Calculated results with some random noise added

Calculations on Ag migration by the interstitial mechanism in AlAs (F-43m) (zinc-blende, charge +1) with approximate DFT (r2SCAN) yield a migration barrier for 3D percolation of 0.15 eV.
Calculations on Feᵢ migration in cuprous oxide (Cu₂O) (Pn3̄m) (cuprite, singly positive, unpaired electrons: 3) with approximate DFT (r2SCAN) (remark: The search reached its limit of time before it had tried every likely hop, so a lower path is likelier than usual; The lowest form's or the saddle's largest moves, in the smaller cell and then in HSE06, add up to over 0.8 Å, so HSE06's value is less sure) yield a migration barrier for 3D percolation of 0.52 eV.
Calculations on the S_O-Liᵢ complex in monoclinic gallium oxide with approximate hybrid DFT (HSE06) yield a pairing energy ((S_O–Liᵢ)••• from S_O•• + Liᵢ•, > 0 is attractive) of -0.27 eV.
Calculations on the Si_Hf-Va_O complex in baddeleyite-type hafnium oxide with approximate hybrid DFT (HSE06) yield a charge-state transition level (-1/-2) referenced to the VBM of 5.42 eV.
With approximate hybrid DFT (HSE06), we obtain for the Va_Te-Hᵢ complex in cadmium telluride (CdTe) a charge-state transition level (+3/+1) under the CBM of 1.13 eV.
With approximate hybrid DFT (HSE06), we obtain for the point defect Va_Sc in cubic scandium oxide a charge-state transition level (0/-3) under the CBM of 3.58 eV.
With approximate hybrid DFT (HSE06), we obtain for As on Si's site next to P on C's site in 4H-SiC (P63mc) (remark: As_Si–P_C(+2) can rearrange into a lower defect; As_Si–P_C(0) can rearrange into a lower defect) a charge-state transition level (+2/0) under the CBM of 0.11 eV.
With approximate hybrid DFT (HSE06), we obtain for the N_O-N_O complex in zinc oxide (ZnO) a pairing energy ((N_O–N_O)′ from N_O′ + N_O×, > 0 is attractive) of 0.22 eV.
With approximate DFT (r2SCAN), we obtain for Cr migration by the vacancy mechanism in Ta (Im-3m) (bcc, on Ta's site, paired with a vacancy of Ta) a migration barrier for 3D percolation of 1.15 eV.
With approximate hybrid DFT (HSE06), we obtain for the Zr_In-Va_In complex in bixbyite indium oxide (Ia3̄) (remark: Zr_In–v_In(+2) can rearrange into a lower defect; the host may rearrange around Zr_In–v_In(+2); v_In(+2) can rearrange into a lower defect; the host may rearrange around v_In(+2)) a pairing energy (Fermi level at the host's own trapped hole's level, > 0 is attractive) of 0.05 eV.
With approximate hybrid DFT (HSE06), we obtain for the B_Ga-Si_Ga complex in gallium arsenide (GaAs) a pairing energy (neutral pair from neutral constituents, > 0 is attractive) of 0.09 eV.
With approximate hybrid DFT (HSE06), we obtain for the Al_Hf-Si_Hf complex in ordered Hf₀.₅Zr₀.₅O₂ (Pc) (ordered arrangement of the alloy atoms) (remark: the host may rearrange around Al_Hf–Si_Hf(+1); the host may rearrange around Al_Hf–Si_Hf(+2)) a charge-state transition level (+2/+1) referenced to the VBM of 0.4 eV.
With approximate hybrid DFT (HSE06), we obtain for the Li_Mg-Li_Mg complex in magnesium oxide (MgO) a charge-state transition level (-1/-2) referenced to the VBM of 0.84 eV.
With approximate hybrid DFT (HSE06), we obtain for the As_Ge-Sb_Ge complex in rutile germanium dioxide (P4₂/mnm) a pairing energy (E_F = E_v + E_g/2, > 0 is attractive) of -0.36 eV.
With approximate hybrid DFT (HSE06), we obtain for C on B's site next to C on B's site in h-BN (P63/mmc) a charge-state transition level (0/-1) referenced to the VBM of 5.57 eV.
With approximate hybrid DFT (HSE06), we obtain for the Al_Si-B_Si complex in low quartz (silica) a pairing energy ((Al_Si–B_Si)′ from Al_Si′ + B_Si×, > 0 is attractive) of 0.46 eV.
Calculations on Ge on Al's site next to Si on Al's site in wurtzite AlN (P63mc) with approximate hybrid DFT (HSE06) yield a pairing energy ((Ge_Al–Si_Al)× from Ge_Al′ + Si_Al•, > 0 is attractive) of 0.17 eV.
Calculations on the Ge_Al-N_O complex in α-alumina with approximate hybrid DFT (HSE06) (remark: Ge_Al–N_O(+4) may not be converged; N_O(+4) may not be converged) yield a pairing energy (p-type limit, E_F = E_v, > 0 is attractive) of -1.14 eV.
With approximate DFT (r2SCAN), we obtain for Nᵢ migration in silicon (Si) (singly negative) a migration barrier for 3D percolation of 0.44 eV.
Calculations on Coᵢ migration in lithium tantalate (LiTaO₃) (R3c) (rhombohedral, triply positive) with approximate DFT (r2SCAN) (remark: At the highest saddle the closed shell isn't the lowest electronic state; If the spin changes on the way, to 2 unpaired electrons, the barrier in r2SCAN could be as low as 1.93 eV; If the spin changes on the way, to 2 unpaired electrons, the barrier in HSE06 could be as low as 1.76 eV; If the spin changes on the way, to 4 unpaired electrons, the barrier in r2SCAN in the smaller cell could be as low as 2.35 eV) yield a migration barrier for 3D percolation of 3.17 eV.
Calculations on the B_Si-C_Si complex in β-silicon nitride (P6₃/m) with approximate hybrid DFT (HSE06) (remark: some electrons of B_Si–C_Si(-4) may be the host's own; B_Si–C_Si(-4) may not be converged; C_Si(-4) can rearrange into a lower defect; some electrons of C_Si(-4) may be the host's own; C_Si(-4) may not be converged) yield a pairing energy (n-type limit, E_F = E_c, > 0 is attractive) of -1.03 eV.
Calculations on the Hᵢ-Oᵢ complex in cubic yttrium oxide (Ia3̄) with approximate hybrid DFT (HSE06) yield a pairing energy (neutral pair from neutral constituents, > 0 is attractive) of 3.63 eV.
Calculations on the Hf_In-W_In complex in IGZO (InGaZnO₄) (P2/m) (ordered arrangement of the alloy atoms) with approximate hybrid DFT (HSE06) (remark: Hf_In–W_In(+4) may not be converged) yield a charge-state transition level (+4/+3) under the CBM of 1.64 eV.
Calculations on Snᵢ migration in boron arsenide (BAs) (F4̄3m) (zinc-blende, doubly positive) with approximate DFT (r2SCAN) (remark: r2SCAN's barrier changed by +1.13 eV from the smaller supercell to the larger, so it may not be converged in the cell's size; In r2SCAN the search met a form with two or more host atoms on other elements' sites, 2.9 eV under the path's top) yield a migration barrier for 3D percolation of 3.13 eV.
Calculations on the S_P-Va_In complex in indium phosphide (InP) with approximate hybrid DFT (HSE06) (remark: S_P–v_In can rearrange into a lower defect; v_In can rearrange into a lower defect) yield a pairing energy ((S_P–Va_In)′′ from S_P• + Va_In′′′, > 0 is attractive) of 1.91 eV.
With approximate hybrid DFT (HSE06), we obtain for the Si_Ga-Va_N complex in gallium nitride (GaN) a pairing energy ((Si_Ga–Va_N)•• from Si_Ga• + Va_N•, > 0 is attractive) of -1.43 eV.
With approximate hybrid DFT (HSE06), we obtain for the Al_Ti-Mg_Ti complex in anatase titanium dioxide (I4₁/amd) a pairing energy ((Al_Ti–Mg_Ti)′′′ from Al_Ti′ + Mg_Ti′′, > 0 is attractive) of 0.06 eV.
Calculations on the Si_Ga-Zn_Ga complex in gallium phosphide (GaP) with approximate hybrid DFT (HSE06) yield a pairing energy ((Si_Ga–Zn_Ga)× from Si_Ga• + Zn_Ga′, > 0 is attractive) of 0.01 eV.
Calculations on the Be_C-Hᵢ complex in carbon (C) (Fd3̄m) with approximate hybrid DFT (HSE06) (remark: at or just beyond a band edge in HSE06) yield a charge-state transition level (+1/0) under the CBM of 5.15 eV.
With approximate hybrid DFT (HSE06), we obtain for the Ti_Hf-Va_Hf complex in zircon-type hafnium silicate (remark: Ti_Hf–v_Hf(-5) may not be converged; v_Hf(-4) may not be converged) a pairing energy ((Ti_Hf–Va_Hf)′′′′′ from Ti_Hf′ + Va_Hf′′′′, > 0 is attractive) of -1.76 eV.
Calculations on the Hf_La-Sr_La complex in A-lanthanum oxide with approximate hybrid DFT (HSE06) yield a charge-state transition level (+1/0) referenced to the VBM of 0.8 eV.
With approximate DFT (r2SCAN), we obtain for Va_Se-mediated N_Se diffusion in zinc selenide (ZnSe) (singly positive) a migration barrier for 3D percolation of 2.47 eV.